Approximate values from a learned model for known or invented materials.

We ran an ML model of a dielectric-dependent hybrid with spin–orbit coupling on the junction between BaTiO3 and LaScO3, (001) orientation, at the in-plane lattice constant of Ba0.5Pb0.5ZrO3 (remark: this method failed a lab check) and found that its valence-band edge of BaTiO3 above that of LaScO3 is 0.47 eV. When the (101) surface of Na2CuInO3S in P4/nmm (from the bulk band edges) is calculated with ML-hybrid DFT (HSE06), the IP is 4.93 eV.